Surrogate-model predictions

formula  case  theory  migration barrier [eV]
gallium antimonide (GaSb)  diffusion of interstitial cadmium, q=+2  ML-predicted DFT (r2SCAN)  0.58